Estimated by a model fitted to DFT

{"formula": "cubic AgBr (100) covered by tetragonal YSi2 (001)", "xc": "ML-r²SCAN+rVV10", "remark": "this method failed a lab check: work of separation", "separation work [J/m^2]": 1.2}
{"formula": "orthorhombic Fe3Al2Si4 (010) covered by rhombohedral LiPb (11-20)", "xc": "ML-r²SCAN+rVV10", "separation work [J/m^2]": 1.65}